Machine-learning estimates, not calculations

{"compound": "TiRu(100)/SrCuAs(10-10)", "method": "surrogate r²SCAN+rVV10", "remark": "this method failed a lab check: work of separation", "interfacial work of separation [J m⁻²]": 2.01}
{"compound": "P63/mmc Be(0001) on I4/m Ga2Te5(100)", "method": "surrogate r²SCAN+rVV10", "remark": "this method failed a lab check: work of separation", "interfacial work of separation [J m⁻²]": 0.44}
{"compound": "Y2C3(100)/SrNb4O6(001)", "method": "surrogate r²SCAN+rVV10", "interfacial work of separation [J m⁻²]": 1.72}
{"compound": "Ni3Si(100)/InGaAs2(100) [zincblende (110)]", "method": "surrogate r²SCAN+rVV10", "remark": "this method failed a lab check: work of separation", "interfacial work of separation [J m⁻²]": 3.15}
{"compound": "DyH2(110)/MgGeN2(010)", "method": "surrogate r²SCAN+rVV10", "remark": "this method failed a lab check: work of separation", "interfacial work of separation [J m⁻²]": 1.71}
{"compound": "TaO2(100)/Ti2O(10-10)", "method": "surrogate r²SCAN+rVV10", "interfacial work of separation [J m⁻²]": 4.64}
{"compound": "Ba(110)/corundum-structured In2O3(11−20) interface", "method": "surrogate r²SCAN+rVV10", "remark": "this method failed a lab check: a work of adhesion's change between two substrates", "interfacial work of separation [J m⁻²]": 2.31}
{"compound": "Os(0001) on TaN-ended TaN(10−11) (tungsten carbide structure)", "method": "surrogate r²SCAN+rVV10", "remark": "this method has passed no lab check, and failed one on pairs that react", "interfacial work of separation [J m⁻²]": 4.06}